Predictions of a model fitted to DFT for known or invented materials

rhombohedral C₆H₁₈Ac₃Br₆N₃Ge₃ in R3c, rhombohedral by ML-r²SCAN+rVV10 -> hole mass 2.29 mₑ
Tl2GeIr2O6 in C2/m by ML-DFT-r2SCAN -> hole mass 0.99 mₑ
Fr6EuBr4F4 in R-3 by ML-r²SCAN+rVV10 -> hole mass 45 mₑ
monoclinic LiAgN₂O₆ in C2/c, monoclinic by ML-DFT-r2SCAN -> hole mass 9.0 mₑ
orthorhombic SnTi₃O₈ in Immm, orthorhombic by ML-r²SCAN+rVV10 -> hole mass 1.71 mₑ
C19H16ClNO3 in P21 by ML-r²SCAN+rVV10 -> hole mass 11.0 mₑ
orthorhombic MnCa₂BaTe₄ in Cmcm, orthorhombic by ML-r²SCAN+rVV10 -> hole mass 1.11 mₑ
monoclinic AgRbCsBrCl₂ in P2₁, monoclinic by ML-r²SCAN+rVV10 -> hole mass 3.11 mₑ
C24H22MnN8O4As2 in P-1 by ML-r²SCAN+rVV10 -> hole mass 27.0 mₑ
Cs4Fe6Ni3PdF28 in I222 by ML-r²SCAN+U -> hole mass 16.9 mₑ
cubic Lu₂BaO₄ in Fd3̄m, cubic by ML-DFT-r2SCAN -> hole mass 1.85 mₑ
triclinic Ca₂Sr₃Ba₁₅P₁₀I₄Br₆ in P1̄, triclinic by ML-r²SCAN+rVV10 -> hole mass 4.6 mₑ